# Approximate values from a learned model for materials that may not exist (not simulated directly)

ML-r2SCAN meta-GGA predicts that gallium oxyhydroxide (GaO(OH)) (No. 36) has an ε_inf of 3.28.
ML-r²SCAN and r²SCAN+rVV10 gives BaFBr (No. 129) an ε_inf of 3.06.
ML-r²SCAN and r²SCAN+rVV10 gives BaMgSe2O6 (No. 14) an ε_inf of 3.05.
ML-HSE06 hybrid DFT predicts that Ba4BiO7 (I212121) has an ε_inf of 4.02.
ML-r²SCAN and r²SCAN+rVV10 predicts that Si2WSe2S2O2 (No. 156) has an ε_inf of 6.43.
ML-r²SCAN+U and HSE06 predicts that β-cobalt sulphate has an ε_inf of 2.90.
ML-HSE06, on the structure from r²SCAN gives Mn4O7 (No. 2) an ε_inf of 7.17.
ML-HSE06 hybrid DFT predicts that dicalcium magnesium disilicate (Ca2MgSi2O7) (No. 14) has an ε_inf of 2.68.
ML-HSE06, on the structure from r²SCANh gives ordered HfMg0.5Zn0.5O3 (No. 161) an ε_∞ (HSE06) of 3.83.
ML-HSE06 hybrid DFT gives RuGdO4 (No. 2) an ε_inf of 6.92.
ML-r²SCAN+U and HSE06 predicts that WBiV5Ca2O18 (No. 146) has an ε_inf of 4.69.
ML-HSE06 hybrid DFT predicts that BiH4NiPO4·H2O (No. 31) has an ε_inf of 3.26.
ML-r2SCAN meta-GGA predicts that Hf3PrLaGe3N10 (No. 149) has an ε_inf of 7.02.
ML-HSE06 hybrid DFT gives ordered Ta0.5Nb0.5O2 (No. 12) an ε_inf of 6.46.
ML-HSE06 hybrid DFT gives BeEr2K2Se4S (No. 2) an ε_inf of 4.86.
ML-HSE06 hybrid DFT predicts that AuNaF6 (No. 2) has an ε_inf of 2.42.